* triclinic SrSc2SiO6(101) surface in P-1: ML-r²SCAN IP 6.00 eV
* Sc3AsSe6 in F222, (010) surface: ML-r2SCAN+rVV10 IP 5.71 eV
* SrSiO3 in Pm-3m, (110) surface: ML-r²SCAN IP 6.50 eV
* orthorhombic CsCuTe4(001) surface in F222: ML-r2SCAN+rVV10 IP 3.50 eV